Surrogate-model predictions

{"compound": "4H-SiC", "space_group": "P63mc", "system": "complex of a Mg atom occupying a Si site and a Ni interstitial", "method": "ML-estimated HSE06", "binding energy (positive if they attract) (between neutral defects) [eV]": 2.37}
{"compound": "bixbyite In2O3", "space_group": "Ia-3", "system": "interstitial Mn adjacent to the V_In defect", "method": "surrogate HSE06", "binding energy (positive if they attract) (v_In(0) + Mn_i(+3) → v_In–Mn_i(+3)) [eV]": 2.97}
{"compound": "α-Al2O3", "system": "Te_O substitutional defect immediately neighbouring a single Hf atom replacing Al", "method": "ML-estimated HSE06", "binding energy associated with Hf_Al(0) + Te_O(0) → Hf_Al–Te_O(0) [eV]": 0.63}
{"compound": "anatase TiO2", "system": "Si on O's site next to interstitial Li", "method": "ML-predicted HSE06", "binding energy (positive if they attract) (Fermi level at the host's own trapped hole's level) [eV]": -0.24}
{"compound": "wurtzite GaN", "system": "Al substituting for Ga and the La_Ga substitutional defect on neighbouring sites", "method": "ML-estimated HSE06", "binding energy for all-neutral constituents [eV]": 0.07}
{"compound": "o-HfO2", "space_group": "Pca21", "system": "As on O's site next to interstitial H", "method": "ML-estimated HSE06", "neutral complex dissociation energy [eV]": 3.76}
{"compound": "HfZrO4", "space_group": "Pc", "system": "P on the Hf sublattice directly beside N occupying one O site, an ordered alloy", "method": "ML-predicted HSE06", "binding energy (positive if they attract) (between neutral defects) [eV]": 3.64}
{"compound": "monoclinic ZrO2", "space_group": "P21/c", "system": "B_Zr substitution paired with a Ti atom occupying a Zr site", "method": "ML-predicted HSE06", "binding energy associated with B_Zr(+2) + Ti_Zr(+1) → B_Zr–Ti_Zr(+3) [eV]": 0.26}
{"compound": "wurtzite AlN", "space_group": "P63mc", "system": "complex of a Sr atom occupying an Al site and a Li atom at an interstitial site", "method": "estimated HSE06", "binding energy at E_F = mid-gap [eV]": 0.91}
{"compound": "cubic Y2O3", "system": "Be on Y's site next to interstitial Y", "method": "ML-predicted HSE06", "binding energy (positive if they attract) (Fermi level at mid-gap) [eV]": 2.43}
{"compound": "cubic BN", "system": "complex of Nb substituting for B and Y in place of one B atom", "method": "ML-predicted HSE06", "complex binding energy for total charge +2 [eV]": 0.62}
{"compound": "alpha-quartz SiO2", "system": "defect pair of lutetium at the silicon position and vanadium in an interstitial position", "method": "surrogate HSE06 hybrid DFT", "binding energy (positive if they attract) (between neutral defects) [eV]": 5.28}
{"compound": "hexagonal La2O3", "system": "one Hf atom in place of a host La atom next to an extra Be atom between lattice sites", "method": "ML-estimated HSE06", "charge-neutral pair binding energy [eV]": 0.39}
{"compound": "wurtzite ZnO", "space_group": "P63mc", "system": "In_Zn-Sb_Zn complex", "method": "ML-predicted HSE06", "complex binding energy, In_Zn(+1) + Sb_Zn(+1) → In_Zn–Sb_Zn(+2) [eV]": -0.39}
{"compound": "silicon", "system": "complex of Ga substituting for Si and a N_i interstitial", "method": "ML-predicted HSE06", "complex binding energy, Ga_Si(-1) + N_i(+1) → Ga_Si–N_i(0) [eV]": 0.93}
{"compound": "diamond-cubic Ge", "space_group": "Fd-3m", "system": "Te on Ge's site next to Te on Ge's site", "method": "estimated HSE06", "energy released by the reaction Te_Ge(+2) + Te_Ge(+2) + 2 e⁻ → Te_Ge–Te_Ge(+2) [eV]": -0.13}
{"compound": "rutile SnO2", "system": "C_O-N_O complex", "method": "estimated HSE06", "binding energy of the +1 complex [eV]": 2.57}
{"compound": "Si2N2O", "space_group": "Cmc21", "system": "O monovacancy directly beside Ga occupying one Si site", "method": "ML-estimated HSE06", "complex binding energy with E_F at the valence band's top [eV]": 1.64}
{"compound": "zinc-blende GaSb", "system": "chlorine substituting for antimony paired with a cobalt interstitial", "method": "ML-estimated HSE06", "neutral-state association energy [eV]": 0.46}
{"compound": "zinc-blende GaAs", "space_group": "F-43m", "system": "In on Ga's site next to Zr on Ga's site", "method": "surrogate HSE06", "binding energy for all-neutral constituents [eV]": 0}
{"compound": "wurtzite BeO", "system": "nearest-neighbour configuration of one B atom in place of a host Be atom and Mg occupying one Be site", "method": "ML-HSE06", "charge-conserving binding energy for B_Be(+1) + Mg_Be(0) → B_Be–Mg_Be(+1) [eV]": 0.19}
{"compound": "sphalerite (ZnS)", "system": "As on Zn's site next to Sn on Zn's site", "method": "surrogate HSE06", "E_B (neutral) [eV]": 0.53}